Estimates, from a fitted model

# ML-estimated band gap [eV]; ML-estimated enthalpy of formation from the elements [eV/at.]; ML-estimated elastic modulus [GPa]; ML-estimated highest zone-centre phonon frequency [cm⁻¹]; ML-estimated Debye temperature θ_D [kelvin]
copper hafnium gallium telluride (CuHf₀.₅₅Ga₀.₄₅Te₂): 0.89, -0.52, 51, 214, 190
lanthanum aluminum nitride (La₀.₉₆Al₀.₀₄N): 1.51, -1.6, 150, 363, 350
CaGa2B2O7: 5.43, -2.7, 105, 1356, 470
CaTbO3: 4.76, -3.4, 163, 650, 430
Rb₀.₀₁Cs₁.₉₉TeCl₆: 2.84, -1.5, 17.1, 292, 140
Cs₁.₄Rb₀.₆NaScI₆: 2.91, -1.6, 16.0, 213, 120
Ag3SCl0.5I0.5: 1.11, -0.25, 30.0, 314, 140
Cmc21 AlCu2S5Sc: 1.93, -1.2, 78, 473, 340
strontium platinum fluoride (SrPt₂F₁₀): 2.96, -2.1, 32.1, 640, 200
cesium yttrium copper sulfide (CsY₂CuS₄): 2.05, -1.9, 77, 325, 280
GeNiS: 0.47, -0.46, 165, 360, 430
cesium indium gallium selenide (Cs₂In₀.₁₂Ga₁.₈₈Se₅): 2.19, -1.0, 24.7, 299, 140
sodium copper zirconium sulfide (NaCuZrS₃) (Cmcm): 1.49, -1.4, 64, 348, 280
Lu₆MnS₄O₇: 3.05, -3.2, 155, 586, 330
Ba₁.₉₂Ca₀.₀₈NdSbO₆: 4.20, -3.0, 170, 736, 410
Cs₂Cd₀.₈₅Mg₀.₁₅SnTe₄: 1.30, -0.79, 20.6, 224, 120
Na2PbO3: 2.60, -1.5, 101, 489, 350
potassium lead selenide (K₄PbSe₃): 1.91, -1.1, 21.4, 173, 160
indium gallium copper selenide (In₀.₇₉Ga₀.₂₁CuSe₂): 1.11, -0.53, 62, 236, 230
InP₀.₈₅N₀.₁₅: 0.94, -0.28, 88, 456, 300
Mg₀.₆₃OZn₀.₃₇: 5.35, -2.6, 251, 587, 710
Li₂ZrSeO₆: 4.15, -2.2, 192, 860, 580
Ca4.75Ba0.25Y14O26: 5.62, -3.8, 175, 653, 490
potassium rubidium thulium bromide (KRb₂TmBr₆): 5.33, -2.1, 18.6, 204, 140